Output of a DFT surrogate for real and hypothetical materials (not simulated directly):

compound & theory & remark & result \\
\hline
In0.5Al0.125Ga0.375As/Al0.1875Ga0.8125As0.625P0.375 on InP(001) & ML-HSE06 with spin–orbit coupling & this method failed a lab check & CBO (Al$_{0.1875}$Ga$_{0.8125}$As$_{0.625}$P$_{0.375}$ − In$_{0.5}$Al$_{0.125}$Ga$_{0.375}$As) 0.41 eV \\
GaAs/In$_{0.6875}$Al$_{0.3125}$As heterojunction, pseudomorphic on In$_{0.0625}$Al$_{0.9375}$As(001) & ML-HSE06 with spin–orbit coupling & this method failed a lab check & CBO (In$_{0.6875}$Al$_{0.3125}$As − GaAs) -0.11 eV \\
AlAs$_{0.75}$Sb$_{0.25}$/Al$_{0.9375}$Ga$_{0.0625}$P heterojunction, pseudomorphic on In$_{0.0625}$Al$_{0.9375}$P(001) & ML-HSE06 with spin–orbit coupling & this method failed a lab check & CBO (Al$_{0.9375}$Ga$_{0.0625}$P − AlAs$_{0.75}$Sb$_{0.25}$) 0.00 eV \\
Al$_{0.375}$Ga$_{0.625}$As$_{0.6875}$P$_{0.3125}$/GaAs heterojunction, pseudomorphic on In$_{0.4375}$Ga$_{0.5625}$As(001) & ML-HSE06 with spin–orbit coupling & this method failed a lab check & CBO (GaAs − Al$_{0.375}$Ga$_{0.625}$As$_{0.6875}$P$_{0.3125}$) -0.37 eV \\
InAs$_{0.0625}$P$_{0.9375}$/AlAs$_{0.8125}$Sb$_{0.1875}$ heterojunction, pseudomorphic on GaAs(110) & ML-HSE06 with spin–orbit coupling & this method failed a lab check & CBO (AlAs$_{0.8125}$Sb$_{0.1875}$ − InAs$_{0.0625}$P$_{0.9375}$) 0.17 eV \\
Hg$_{0.6875}$Cd$_{0.0625}$Mg$_{0.25}$S$_{0.875}$Se$_{0.125}$/In$_{0.125}$Al$_{0.875}$P heterojunction, pseudomorphic on InP(001) & ML-HSE06 with spin–orbit coupling & this method failed a lab check & CBO (In$_{0.125}$Al$_{0.875}$P − Hg$_{0.6875}$Cd$_{0.0625}$Mg$_{0.25}$S$_{0.875}$Se$_{0.125}$) 0.82 eV \\
Al$_{0.8125}$Ga$_{0.1875}$N/In$_{0.1875}$Al$_{0.8125}$N heterojunction, pseudomorphic on AlN(0001) & ML-HSE06 with spin–orbit coupling & this method failed a lab check & CBO (In$_{0.1875}$Al$_{0.8125}$N − Al$_{0.8125}$Ga$_{0.1875}$N) -0.89 eV \\
In$_{0.125}$Al$_{0.3125}$Ga$_{0.5625}$As/Al$_{0.9375}$Ga$_{0.0625}$P heterojunction, pseudomorphic on GaP(001) & ML-HSE06 with spin–orbit coupling & this method failed a lab check & CBO (Al$_{0.9375}$Ga$_{0.0625}$P − In$_{0.125}$Al$_{0.3125}$Ga$_{0.5625}$As) -0.40 eV \\
Hg$_{0.25}$Mg$_{0.75}$Se/AlAs$_{0.1875}$Sb$_{0.8125}$ heterojunction, pseudomorphic on ZnTe(001) & ML-HSE06 with spin–orbit coupling & this method failed a lab check & CBO (AlAs$_{0.1875}$Sb$_{0.8125}$ − Hg$_{0.25}$Mg$_{0.75}$Se) 0.88 eV \\
Al$_{0.1875}$Ga$_{0.8125}$As$_{0.4375}$P$_{0.5625}$/GaP heterojunction, pseudomorphic on Al$_{0.5625}$Ga$_{0.4375}$P(001) & ML-HSE06 with spin–orbit coupling & this method failed a lab check & CBO (GaP − Al$_{0.1875}$Ga$_{0.8125}$As$_{0.4375}$P$_{0.5625}$) 0.06 eV \\
AlP$_{0.6875}$Sb$_{0.3125}$/GaAs$_{0.3125}$P$_{0.6875}$ heterojunction, pseudomorphic on GaAs(001) & ML-HSE06 with spin–orbit coupling & this method failed a lab check & CBO (GaAs$_{0.3125}$P$_{0.6875}$ − AlP$_{0.6875}$Sb$_{0.3125}$) 0.25 eV \\
Al$_{0.5625}$Ga$_{0.4375}$As/Si$_{0.78125}$Ge$_{0.21875}$ heterojunction, pseudomorphic on GaAs(001) & ML-HSE06 with spin–orbit coupling & this method failed a lab check & CBO (Si$_{0.78125}$Ge$_{0.21875}$ − Al$_{0.5625}$Ga$_{0.4375}$As) -0.71 eV \\
InAs$_{0.9375}$P$_{0.0625}$/In$_{0.25}$Al$_{0.75}$Sb heterojunction, pseudomorphic on InP(001) & ML-HSE06 with spin–orbit coupling & this method failed a lab check & CBO (In$_{0.25}$Al$_{0.75}$Sb − InAs$_{0.9375}$P$_{0.0625}$) 0.99 eV \\
In$_{0.75}$Ga$_{0.25}$As/Al$_{0.375}$Ga$_{0.625}$As$_{0.5}$Sb$_{0.5}$ heterojunction, pseudomorphic on InP(001) & ML-HSE06 with spin–orbit coupling & this method failed a lab check & CBO (Al$_{0.375}$Ga$_{0.625}$As$_{0.5}$Sb$_{0.5}$ − In$_{0.75}$Ga$_{0.25}$As) 0.95 eV \\
ZnS0.625Te0.375/Zn0.5625Cd0.4375Se on InP(001) & ML-HSE06 with spin–orbit coupling & this method failed a lab check & CBO (Zn$_{0.5625}$Cd$_{0.4375}$Se − ZnS$_{0.625}$Te$_{0.375}$) -0.52 eV \\
Mg$_{0.375}$Cd$_{0.0625}$Zn$_{0.5625}$O/In$_{0.1875}$Ga$_{0.8125}$N heterojunction, pseudomorphic on AlN(0001) & ML-HSE06 with spin–orbit coupling & this method failed a lab check & CBO (In$_{0.1875}$Ga$_{0.8125}$N − Mg$_{0.375}$Cd$_{0.0625}$Zn$_{0.5625}$O) -0.51 eV \\